Estimates for ideal, clean interfaces

At the surrogate r²SCAN+rVV10 level, cubic HfO2(110) on a Bi12SiO20(110) substrate shows a work of separation W_sep of 1.56 J/m2.
According to surrogate r²SCAN+rVV10, NbC(100) on a Ni3C(10-14) substrate has a work of separation W_sep of 3.43 J/m2.
At the surrogate r²SCAN+rVV10 level, As(0001) on a LuNbO4(110) substrate (remark: this method failed a lab check: work of separation) shows a work of separation W_sep of 0.46 J/m2.
At the surrogate r²SCAN+rVV10 level, VRh3(110) on a HgCdO2(100) substrate (remark: this method failed a lab check: work of separation) shows a work of separation W_sep of 2.72 J/m2.
At the surrogate r²SCAN+rVV10 level, Ti(0001) on a CaIn2P2(10-10) substrate (remark: this method failed a lab check: work of separation) shows a work of separation W_sep of 2.24 J/m2.
At the surrogate r²SCAN+rVV10 level, PdHg(110) on a LaSeF(0001) substrate (remark: this method failed a lab check: work of separation) shows a work of separation W_sep of 0.95 J/m2.
At the surrogate r²SCAN+rVV10 level, I4/mmm Pt2Si(112) on Fm-3m Pt(100) shows a work of separation W_sep of 3.85 J/m2.
According to surrogate r²SCAN+rVV10, V8N(100) on a TiRe(100) substrate has a work of separation W_sep of 6.29 J/m2.
At the surrogate r²SCAN+rVV10 level, ThN(111) on a Ca(110) substrate shows a work of separation W_sep of 1.74 J/m2.
According to surrogate r²SCAN+rVV10, Ni3S2(10-11) on a V3Sn(100) substrate has a work of separation W_sep of 2.95 J/m2.
According to surrogate r²SCAN+rVV10, LiTl(110) on a NbIr(110) substrate has a work of separation W_sep of 2.41 J/m2.
At the surrogate r²SCAN+rVV10 level, Ti5Te4(110) on a TiIr3(100) substrate shows a work of separation W_sep of 2.68 J/m2.
At the surrogate r²SCAN+rVV10 level, Ba3As2O8(0001) on a BaBr2(001) substrate shows a work of separation W_sep of 0.42 J/m2.
According to surrogate r²SCAN+rVV10, Hf(0001)/α-silicon nitride-type Si3N4(10−10) (remark: this method failed its lab check) has a work of separation W_sep of 3.46 J/m2.
At the surrogate r²SCAN+rVV10 level, Pm-3m LaCd(110) on Cmcm ScGe2(021) shows a work of separation W_sep of 2.37 J/m2.
At the surrogate r²SCAN+rVV10 level, Mo2N(001) on a Bi(01-12) substrate shows a work of separation W_sep of 1.68 J/m2.